Machine-learning estimates, not calculations

A Si atom occupying a Hf lattice site neighboring interstitial vanadium in monoclinic hafnium dioxide (space group P21/c, monoclinic) was studied in ML-estimated HSE, where its complex binding energy (energy released on pairing) for (Si(Hf)-vanadium(i))[0] from Si(Hf)[0] + vanadium(i)[0] equals 1.4 eV. A vacancy of Si next to interstitial Cu in α-quartz SiO2 was studied in ML-predicted HSE06, where its binding energy for E_F pinned at the conduction band's bottom equals 1.54 eV.